Values estimated by a neural network for possibly hypothetical materials.

ML-r2SCAN predicts that Au1 P1 S1 Se2 Tl1 (C2/m) has a highest LO frequency of the IR-active modes of 545 cm⁻¹.